Estimates, from a fitted model

ML-estimated heat of formation [eV/atom]
Sr3N2 | -0.70
Ca3SnO5 | -2.92
CrSb8O15 | -1.58
Ca0.4Ba0.6SiF4O0.08 | -3.71
AlSe (P63/mmc, no. 194) | -0.99
As3Ge4 | -0.04
FBr | -0.58
Hf5Ge2.87Te0.13 | -0.78
V2Al5 | -0.26
Na3S4 | -0.90
NdGa4 | -0.51
CaSO3 | -2.40
Ca4Ga3H6Br11 | -1.29
YSb3 | -0.65
ZnBr | -0.95
BaLu2F8 | -4.31